| Crystal | Space group | System | Method | Remark | Result |
|---|---|---|---|---|---|
| YBi7Mo4O24 | P1 | - | ML-HSE06 | - | electronic permittivity 5.12 |
| amorphous Ge52Ga30Se18 | - | - | ML-r²SCAN with HSE06's shift | a learned potential made the glass; this method failed a lab check | predicted Tauc gap 0.73 eV |
| L12 ThRh₃(110) on a cubic GaAs(110) substrate | - | - | ML-r²SCAN+rVV10 with HSE06 band edges | this method failed a lab check | electron barrier 0.82 eV |
| MgPtFe2O6 | P2/c | - | ML-r2SCAN | - | shear modulus 76 GPa |
| monolayer HfSe2 on TiTe2 | - | - | ML-r²SCAN+rVV10 with HSE06 band edges | this method failed a lab check | electron barrier 0.31 eV |
| In₃GaSeS₃ | Pm, #6 | - | ML-HSE06 | - | predicted band gap 2.01 eV |
| ordered Mg₀.₅Cd₀.₅Te | P3̄m1, #164 | - | ML-r²SCAN+rVV10 | without LO-TO splitting | highest zone-center phonon 216 cm-1 |
| SrGe₄N₃ | P2₁, #4 | - | ML-r²SCAN, quasi-harmonic to first order | - | mean linear thermal expansion at 300 K by r2SCAN 7.6 10⁻⁶/K |
| PmY₇Cr₄Sb₄O₂₈ | I4̄2d, #122 | - | ML-HSE06 | - | electronic permittivity 4.16 |
| LaIr₂ contact to diamond(111) | - | - | ML-r²SCAN with HSE06 band edges | this method failed a lab check | electron barrier 4.04 eV |
| Ta in Ni at 700 K | - | - | ML-r2SCAN | - | free energy of segregation to grain boundaries -0.51 eV |
| BiRhSe | P2₁3, #198 | P substituting for Se (P_Se) | ML-HSE06 | further charges may be stable | transition level above valence band (0/-1) 0.01 eV |
| AgBSe2 | I-42d | - | ML-r2SCAN | - | static dielectric constant 10.1 |
| TiAl2B6 | P6/mmm | (10-11) surface | ML-PBEsol | - | surface energy 2.21 J/m2 |
| Ba4LaAsO4 | I4/m | - | ML-r²SCAN+rVV10 | - | formation energy -2.68 eV/atom |
| AlₓGa₁₋ₓN (x = 0.375)/InₓAl₁₋ₓN (x = 0.1875), (101̄0) orientation, at the in-plane lattice constant of GaN | - | - | ML-HSE06 with spin–orbit coupling | this method failed a lab check | electron barrier from the first layer into the second -0.13 eV |